Estimates, from a fitted model

Columns: ML-estimated lattice constant c [Å]; ML-estimated enthalpy of formation [eV atom⁻¹]
BaFe1.44Co0.56As2 (I4/mmm, no. 139) = 13.7 -0.62
LaVRuSe (P4/nmm, no. 129) = 9.3 -0.93
I-4m2 CuGa2PTe2 = 15.9 -0.41
Eu2TaVO8 (I41/a, no. 88) = 8.6 -3.25
DyTl2IO4 (P4/mmm, no. 123) = 10.0 -1.67
Sr2Cr7B8 (P42/m, no. 84) = 4.90 -0.37
Sr8In1.8GeIr1.2 (P63mc, no. 186) = 12.3 -0.41
Tm2GaC (P63/mmc, no. 194) = 12.9 -0.66
EuLi4Sb2 (R-3m, no. 166) = 16.3 -0.89
DyCuZnAu2 (P-3m1, no. 164) = 5.5 -0.55
P4/mmm Co2PdPt = 4.15 -0.09
YbAg3Al7 (R-3c, no. 167) = 12.1 -0.22
PrCo2N2O (I4/mmm, no. 139) = 9.0 -1.08
NdWO4 (P42/mnm, no. 136) = 7.0 -2.90
Ba2Bi2AsH3F18 (P63/mmc, no. 194) = 13.3 -2.63
BaHg2P2 (I4/mmm, no. 139) = 11.5 -0.54
Ni2PtC2 (I4/mmm, no. 139) = 9.0 0.14
Cs2IrSiS4 (I-42m, no. 121) = 9.4 -1.07
P4/nmm BCNiZr = 9.1 -0.73
Ba3As2P6H6O24 (R-3c, no. 167) = 16.8 -2.30
Pr5Fe2O6 (R-3m, no. 166) = 16.2 -2.77
P63/m Ca3.5Cd1.5P3O12F = 6.5 -2.97
YbPdP2 (P4/nmm, no. 129) = 9.4 -0.98
CsCaCO3I (P-62m, no. 189) = 8.6 -2.20
KZnGa3H12 (R3, no. 146) = 9.7 -0.06
Sr0.9Ca0.1AgSb (P63/mmc, no. 194) = 10.2 -0.76
P-4m2 TcS2F12 = 8.5 -1.86
Ta10.72Mn2.28 (R-3m, no. 166) = 11.8 -0.05
PbBi2Te2Se2 (R-3m, no. 166) = 40.7 -0.30
HoBrO (P4/nmm, no. 129) = 8.0 -3.29
Al3Hg (R32, no. 155) = 11.1 -0.04
GdAgCdP2 (P-3m1, no. 164) = 7.5 -0.74